Compound, Space group, Case, Method, Result
Bi1 Mn2 O9 Sn1 Zn1, "C2/m, No. 12", absolute temperature 300 K, ML-r2SCAN+U, κ_L (isotopically pure) 5 W/(m K)
NaAcOSe, P4/nmm, at 300 K, ML-r2SCAN, κ_L (isotopically pure) 4 W/(m K)
Ca3Mg9Te8Se4, Cc, at 300 K, ML-r2SCAN+rVV10, κ_L (isotopically pure) 1.5 W/(m K)
calcium phosphide (Ca3P2), "Ia-3, No. 206", -, ML-r2SCAN+rVV10, "isotopically pure average lattice thermal conductivity at room temperature (r2SCAN, BTE) 5 W/(m K)"
Cu1 S3 Ta1, "Pnma, No. 62", absolute temperature 300 K, ML-r2SCAN, κ_L (isotopically pure) 8 W/(m K)
Lu1 O4 Zr1, "P21/c, No. 14", absolute temperature 300 K, ML-r2SCAN, κ_L (isotopically pure) 6 W/(m K)
B1 Ga28 In3 Sb32, "F-43m, No. 216", absolute temperature 300 K, ML-r2SCAN+rVV10, κ_L (isotopically pure) 17 W/(m K)
Cu4 Ge1 S4, "P21/c, No. 14", temperature: 300, ML-r2SCAN+D4, "isotopically pure average lattice thermal conductivity at room temperature (r2SCAN, BTE) 1.2 W/(m K)"